Estimated by a model fitted to DFT

Q: What does ML-predicted r2SCAN+rVV10 give for a Nb6C5(11-1)/NiAs(10-11) stack?
A: The W_sep is 3.25 J/m2.

Task: estimate the ML-predicted r2SCAN+rVV10 result for a LaRh(010)/tetragonal PbTiO3(100) stack (remark: this method failed a lab check: work of separation).
Answer: W_sep 2.75 J/m2

Task: estimate the ML-predicted r2SCAN+rVV10 result for a LaSn3(110)/LaZn5(0001) stack.
Answer: W_sep 1.99 J/m2

Q: What does ML-predicted r2SCAN+rVV10 give for a TaN(10-10) [P-62m]/Ni3Se2(10-11) stack?
A: The W_sep is 2.42 J/m2.

Q: What does ML-predicted r2SCAN+rVV10 give for a film of Ag(111) on BaF2(111) (remark: this method failed a lab check: a work of adhesion's change between two substrates)?
A: The W_sep is 0.44 J/m2.

Task: estimate the ML-predicted r2SCAN+rVV10 result for a LiGa(110)/Ga(111) stack.
Answer: W_sep 1.51 J/m2

Task: estimate the ML-predicted r2SCAN+rVV10 result for P4/mmm MnPt(101) on P4/mmm CoPt(100).
Answer: W_sep 3.97 J/m2

Q: What does ML-predicted r2SCAN+rVV10 give for a TaSi2(0001)/TiB2(0001) stack?
A: The W_sep is 5.48 J/m2.